Predictions of a model fitted to DFT (not calculations).

[ML-r²SCAN+rVV10 with HSE06 band edges] R-3c ZnCO3(10-14) on P42/mnm SnO2(100): valence offset (film less substrate) = 0.51 eV
[ML-r²SCAN+rVV10 with HSE06 band edges] P-3m1 SrMg2N2(10-11) on I-43d Sc4C3(100): valence offset (film less substrate) = -1.83 eV
[ML-r²SCAN+rVV10 with HSE06 band edges] cubic Y₂O₃(110) with a rhombohedral RbSmO₂(101̄4) overlayer (remark: 4f levels left out): valence offset (film less substrate) = 0.39 eV
[ML-r²SCAN+rVV10 with HSE06 band edges] cubic TiPtSn(110) with a rhombohedral NaN₃(011̄2) overlayer: valence offset (film less substrate) = -3.05 eV
[ML-r²SCAN+rVV10 with HSE06 band edges] monoclinic Ba₃As₁₄(010) with a palmierite-type Sr₃V₂O₈(011̄2) overlayer: valence offset (film less substrate) = -2.86 eV
[ML-r²SCAN+rVV10 with HSE06 band edges] orthorhombic Ca₂Si(011) with a cubic GeTe(100) overlayer, fit 3: valence offset (film less substrate) = 0.07 eV
[ML-r²SCAN+rVV10 with HSE06 band edges] rhombohedral Ba₃Nb₂O₈(011̄2) with an orthorhombic Ba₂In₂O₅(100) overlayer: valence offset (film less substrate) = 2.18 eV
[ML-r²SCAN+rVV10 with HSE06 band edges] hexagonal SrAs(101̄0) with a trigonal CaCd₂P₂(101̄1) overlayer: valence offset (film less substrate) = -0.33 eV